Machine-learning estimates, not calculations

Formula & Symmetry & System & Functional & Remark & Result \\
\hline
monoclinic zirconia & P2$_1$/c & complex of iodine substituting for oxygen and a missing zirconium atom (IO–VZr) & ML-hybrid DFT (HSE06) & - & association energy (energy released on pairing) for $\mathrm{I_{O}}^{•}$ + $\mathrm{v_{Zr}}$′′′′ ⇌ ($\mathrm{I_{O}}$–$\mathrm{v_{Zr}}$)′′′ 3.31 eV \\
rutile SnO2 & P42/mnm & Nb on Sn's site next to interstitial C & ML-hybrid DFT (HSE06) & shallow levels aren't counted & (+/0) charge transition level above the VBM 2.78 eV \\
diamond cubic silicon & Fd-3m & complex of chromium in an interstitial position and oxygen in an interstitial position ($\mathrm{Cr_{i}}$–$\mathrm{O_{i}}$) & surrogate hybrid DFT (HSE06) & - & association energy (energy released on pairing) for $\mathrm{Cr_{i}}^{•}$ + $\mathrm{O_{i}}^{×}$ ⇌ ($\mathrm{Cr_{i}}$–$\mathrm{O_{i}}$)$^{•}$ 0.53 eV \\
wurtzite gallium nitride & P6$_3$mc & complex of beryllium substituting for gallium and yttrium substituting for gallium (BeGa–YGa) & ML-predicted hybrid DFT (HSE06) & shallow levels aren't counted & acceptor ionization energy (0/-) 0.57 eV \\
Cu2O & Pn-3m & S on O's site next to interstitial Li & ML-hybrid DFT (HSE06) & - & association energy (energy released on pairing) for neutral pair from neutral constituents -0.01 eV \\
zinc blende silicon carbide & - & complex of oxygen substituting for carbon and antimony substituting for carbon (OC–SbC) & ML-predicted hybrid DFT (HSE06) & shallow levels aren't counted & (3+/+) charge transition level above the VBM 1.11 eV \\
monoclinic HfO2 & P21/c & As on Hf's site next to a vacancy of O & surrogate hybrid DFT (HSE06) & - & association energy (energy released on pairing) for $\mathrm{As_{Hf}}$′′′ + $\mathrm{v_{O}}^{×}$ ⇌ ($\mathrm{As_{Hf}}$–$\mathrm{v_{O}}$)′′′ 2.07 eV \\
zinc blende indium phosphide & - & complex of nitrogen substituting for phosphorus and manganese in an interstitial position ($\mathrm{N_{P}}$–$\mathrm{Mn_{i}}$) & ML-hybrid DFT (HSE06) & shallow levels aren't counted & (+/0) charge transition level above the VBM 1.05 eV \\
β-gallium oxide & - & complex of magnesium substituting for gallium and phosphorus substituting for oxygen (MgGa–PO) & ML-predicted hybrid DFT (HSE06) & shallow levels aren't counted & (-/2-) charge transition level below the CBM 0.95 eV \\
α-alumina & - & complex of boron substituting for aluminum and iron substituting for aluminum (BAl–FeAl) & ML-predicted hybrid DFT (HSE06) & - & association energy (energy released on pairing) for $\mathrm{B_{Al}}$′′ + $\mathrm{Fe_{Al}}$′ ⇌ ($\mathrm{B_{Al}}$–$\mathrm{Fe_{Al}}$)′′′ 0.31 eV \\
β-silicon nitride & P6$_3$/m & complex of selenium substituting for nitrogen and zirconium substituting for silicon (SeN–ZrSi) & estimated hybrid DFT (HSE06) & shallow levels aren't counted & (+/0) charge transition level above the VBM 3.36 eV \\